# Machine-learning estimates for possibly hypothetical materials (not calculations)

ML-r²SCAN+rVV10 run on (SiO2)0.59(MgO)0.26(ZrO2)0.15 glass (remark: a learned potential made the glass) finished: formation energy relative to the pure elements = -3.07 eV per atom
ML-r²SCAN+rVV10 run on Ga3Sb97 glass (remark: a learned potential made the glass) finished: formation energy relative to the pure elements = 0.09 eV per atom
ML-r²SCAN+rVV10 run on (La2O3)0.504(HfO2)0.346(ZrO2)0.15 glass (remark: a learned potential made the glass) finished: formation energy relative to the pure elements = -3.74 eV per atom
ML-r²SCAN+rVV10 run on Si0.77Y0.23O0.754N0.754 glass (remark: a learned potential made the glass) finished: formation energy relative to the pure elements = -2.17 eV per atom